Rough figures, taken from calculations and perturbed at random

Calculations on Na atom at an interstitial site with charge +1 in Cu2O (Pn-3m) (cuprite) with approximate r2SCAN yield a migration barrier (in all three dimensions) of 0.47 eV.
With approximate HSE06, we obtain for a complex of Hf replacing an Al atom and Y replacing an Al atom in wurtzite AlN a transition level for +1/0 relative to the VBM of 4.42 eV.
Calculations on interstitial He [0] in SiGe (F-43m) (ordered zinc-blende) with approximate HSE06 yield a rate-limiting migration barrier (in all three dimensions) of 0.91 eV.
With approximate HSE06, we obtain for the V_Al-V_O complex in sapphire (Al2O3) a 0/-1 thermodynamic level (from VBM) of 1.35 eV.
Calculations on the Mg_C-P_C pair in C (Fd-3m) with approximate HSE06 yield a binding energy with pair and constituents neutral of 4.12 eV.
Calculations on tin replacing a gallium atom beside substitutional calcium on the gallium sublattice in beta-Ga2O3 (C2/m) with approximate HSE06 yield a reaction energy gain for Ca_Ga(0) + Sn_Ga(+1) → Ca_Ga–Sn_Ga(+1) of -0.45 eV.
Calculations on the As_Si substitutional defect immediately neighbouring P occupying one C site in 4H-SiC with approximate HSE06 (remark: As_Si–P_C(+2) can rearrange into a lower defect; As_Si–P_C(0) can rearrange into a lower defect) yield a (+2/0) level measured from the valence band maximum of 2.74 eV.
With approximate HSE06, we obtain for N replacing an O atom next to Ti in place of one Zr atom in monoclinic ZrO2 (remark: N_O–Ti_Zr(+5) may not be converged) a +5/+4 level, VBM-referenced of 0.83 eV.